Estimated by a model fitted to DFT

Crystal; Functional; Remark; Work of separation [J/m²]
Pm-3m HfRu(110) on Pm-3m LuMg(110); estimated r2SCAN+rVV10; -; 3.31
monoclinic yttrium disilicate (110)/orthorhombic RbO(011) stack; estimated r2SCAN+rVV10; -; 0.57
cubic rubidium hexachloroplatinate (111)/tetragonal Zr3GeO8(001) stack; estimated r2SCAN+rVV10; -; 0.28
monoclinic niobium diantimonide (10-1)/cubic iron rhodium (110) stack; estimated r2SCAN+rVV10; -; 2.21
cubic iridium(100)/orthorhombic silver metasilicate (010) stack; estimated r2SCAN+rVV10; this method failed a lab check: work of separation; 2.29
P63/mmc Hf(10-11) on P42/mnm TaO2(100); estimated r2SCAN+rVV10; -; 2.83
cubic niobium(110)/hexagonal hafnium diboride (0001) stack; estimated r2SCAN+rVV10; -; 6.78
orthorhombic SrSn(010)/tetragonal Mo3B2(100) stack; estimated r2SCAN+rVV10; -; 1.9